amorphous Lu83Ti17 oxynitride with 48% N | ML-r2SCAN+rVV10 (remark: a learned potential made the glass) | E-modulus 124 GPa